# Properties predicted by machine learning for possibly hypothetical materials

orthorhombic TiAl4Fe2Mo(013) slab (space group #69) by ML-DFT-r2SCAN => work function φ 4.4 eV
triclinic Ni3VO5 (space group #2) by ML-r2SCAN+U => hole effective mass 6 m_e
CsGdSe2 (space group R-3m) by ML-r2SCAN+rVV10 => elastic shear modulus 24 GPa
BeIn2S4 (space group P63mc) by ML-r2SCAN+rVV10 => B0 64 GPa
a-Fe–W–B (80 at.% Fe, 3 at.% W and 17 at.% B) by ML-DFT-r2SCAN (remark: a learned potential made the glass) => mass density ρm 7.9 g/cm^3
triclinic AgYF4 (space group #2) by ML-DFT-r2SCAN => electron effective mass 0.7 m_e
orthorhombic Ca2MnTe3 (space group #62) by ML-DFT-r2SCAN => B0 35 GPa
Mg3BN3 (space group P63/mmc), Al on Mg's site, in the growth that favours it most by ML-r2SCAN with HSE06 band edges (remark: further charges may be stable) => midgap formation energy -0.6 eV